These calculated values have been blurred a little, so none is exact.

The approximate r2SCAN+rVV10 with HSE06 band edges value of the valence offset (film less substrate) for P3121 Te(10-10) on F-43m ZnS(110) is 1.72 eV.
Checked the approximate hybrid DFT (HSE06) binding energy (positive if they attract) (between neutral defects) for the magnesium-nitrogen pair (Mg_Ga–N_O) in monoclinic Ga2O3 and got about 0.85 eV.
The table lists the approximate DFT (r2SCAN) vacancy formation energy for Ge migration by the vacancy mechanism in Nb (Im-3m, bcc, on Nb's site, paired with a vacancy of Nb) as about 2.54 eV.
This section concerns the silicon-silicon pair (Si_Hf–Si_Hf) in monoclinic HfO2 (P21/c, #14), whose binding energy (positive if they attract) (between neutral defects) in approximate hybrid DFT (HSE06) is about 0.73 eV.
In the approximate r2SCAN+rVV10 description of orthorhombic ZrSi2(021)/hexagonal CrSb(10-10), the work of separation is 1.72 J/m².
Here the migration barrier (within the (0 0 1) plane) for platinum hopping between interstitial positions in Se2W (P63/mmc, #194, bulk 2H, net charge 0) is given by approximate hybrid DFT (HSE06) as 0.6 eV.
Result for Cu_i at the Si0.5Ge0.5/Si(111) heterointerface (impurity sheet density 1.95×10¹⁴ cm⁻²) (remark: another sort of site lies lower; the alloy is an ordered stand-in), approximate hybrid DFT (HSE06) level, energy relative to the main interface site (as an interstitial, in the interior of Si): 0.01 eV.
Density functional theory with approximate hybrid DFT (HSE06) puts the transition level above valence band (-5/-7) for the carbon-tantalum pair (C_O–Ta_Hf) in ferroelectric orthorhombic HfO2 (remark: some electrons of C_O–Ta_Hf(-5) may be the host's own; C_O–Ta_Hf(-5) may not be converged; some electrons of C_O–Ta_Hf(-7) may be the host's own; C_O–Ta_Hf(-7) may not be converged) at 5.4 eV.
If approximate DFT (r2SCAN) is used for the zinc-vacancy pair (Zn_Ga–V_Ga) in GaInO4Zn (P2/m, #10, ordered alloy) (remark: the host may rearrange around Zn_Ga–v_Ga(-1)), the resulting transition level above valence band (-1/-3) is about 1.18 eV.
Evaluating the migration barrier (within the (0 0 1) plane) for Li migration by the interstitial mechanism in SiC (P63mc, 4H, charge +1) with approximate hybrid DFT (HSE06) gives 2.01 eV.
Q: What is the approximate DFT (r2SCAN) segregation energy (from the interior of AlAs) for B replacing Al or Ga at the interface of AlAs grown on GaAs(001) (impurity sheet density 1.56×10¹⁴ cm⁻²)? A: about -0.2 eV.
Turning to H as an interstitial at the interface of GaAs on Ge(001) (1.55×10¹⁴ per cm²) (remark: another sort of site lies lower), the approximate DFT (r2SCAN) energy relative to the main interface site (as an interstitial, in the interior of Ge) amounts to 0.2 eV.
The approximate r2SCAN (VASP, unrelaxed) number for the segregation energy from the bulk of the Se_Ge defect with 5 Ti, 1 Ge and 3 Si neighbours in amorphous Ti0.50(Si,Ge)0.50 at its contact with the Si0.5Ge0.5 substrate (site 17, wide sample 3) is about -2.55 eV.
The approximate DFT (r2SCAN) binding energy (positive if they attract) (Cl_O(-1) + Ga_Zr(-1) → Cl_O–Ga_Zr(-2)) for Cl on O's site next to Ga on Zr's site in monoclinic ZrO2 (P21/c) is 1.3 eV.
Going by approximate r2SCAN (VASP, relaxed), the shift of the electron barrier for the As dopant occupying the Ge position at site 1, next to 1 Ti and 4 Ge, within amorphous Ti0.33(Si,Ge)0.67 in contact with Si0.5Ge0.5 (sample 2) should be -0.24 eV.
Q: What is the approximate r2SCAN+rVV10 with HSE06 band edges conduction offset (film less substrate) for cubic CoO(100) on cubic CdSe(100)? A: about 2.4 eV.
